Rough figures, taken from calculations and perturbed at random.

The charge-state transition level (2+/3+) under the CBM for substitutional S on the C site neighboring substitutional S on the C site in 4H-SiC (P6_3mc), according to approximate HSE06 hybrid DFT, is about 1.6 eV.
In the case of substitutional Hf on the Si site neighboring substitutional F on the O site in quartz (SiO2) (P3_221), the charge-state transition level (-/+) under the CBM from approximate HSE06 hybrid DFT is about 3.31 eV.
The charge-state transition level (-/0) under the CBM that approximate HSE06 hybrid DFT assigns to substitutional Ti on the Si site neighboring substitutional P on the C site in 4H-SiC (remark: at or just beyond a band edge in HSE06) is about 0.56 eV.
If you need the charge-state transition level (+/2+) under the CBM for an interstitial Cu atom in m-HfO2, approximate HSE06 hybrid DFT gives 3.35 eV.
For Ga on Sn's site in α-SnO (P4/nmm), the charge-state transition level (0/+) under the CBM at the approximate HSE06 hybrid DFT level of theory is about 1.05 eV.
When substitutional Sc on the Hf site neighboring substitutional N on the O site in HfO2 (Pca2_1) is treated with approximate HSE06 hybrid DFT, the charge-state transition level (2+/3+) under the CBM is 4.39 eV.
The predicted charge-state transition level (+/2+) under the CBM for a missing Ga atom neighboring substitutional Ca on the Ga site in alpha-GaN (remark: Ca_Ga–v_Ga(+2) can rearrange into a lower defect; the host may rearrange around Ca_Ga–v_Ga(+2); Ca_Ga–v_Ga(+1) can rearrange into a lower defect; the host may rearrange around Ca_Ga–v_Ga(+1); Ca_Ga–v_Ga can rearrange into a lower defect), using approximate HSE06 hybrid DFT, is about 2.8 eV.
The approximate HSE06 hybrid DFT value of the charge-state transition level (2+/3+) under the CBM for a missing C atom neighboring substitutional N on the C site in 4H-SiC (P6_3mc) is about 2.3 eV.
Density functional theory with approximate HSE06 hybrid DFT puts the charge-state transition level (0/+) under the CBM for substitutional C on the Al site in alpha-Al2O3 at about 3.49 eV.
For Ba on Hf's site next to a vacancy of O in monoclinic HfO2 (P21/c), we find the approximate HSE06 hybrid DFT charge-state transition level (-/0) under the CBM to be 1.08 eV.
We consider substitutional Sr on the Hf site neighboring substitutional N on the O site in m-HfO2 (remark: N_O–Sr_Hf(0) has rearranged away from the named sites; the host may rearrange around N_O–Sr_Hf(0)), for which the approximate HSE06 hybrid DFT charge-state transition level (0/2+) under the CBM is about 3.63 eV.
Our approximate HSE06 hybrid DFT estimate of the charge-state transition level (+/2+) under the CBM for N on O's site next to N on O's site in monoclinic HfO2 (P21/c) is about 3.33 eV.
The value we adopt for the approximate HSE06 hybrid DFT charge-state transition level (-/0) under the CBM of Mo on W's site next to P on Se's site in 2H-WSe2 (P63/mmc) is 1.61 eV.
For reference, the approximate HSE06 hybrid DFT charge-state transition level (0/+) under the CBM for substitutional Hf on the Si site neighboring substitutional B on the Si site in alpha-quartz SiO2 (P3_221) (remark: the host may rearrange around B_Si–Hf_Si(+1)) is about 7.63 eV.
The approximate HSE06 hybrid DFT data give the charge-state transition level (2-/0) under the CBM for F on O's site next to F on O's site in alpha-Al2O3 (R-3c) as 0.57 eV.
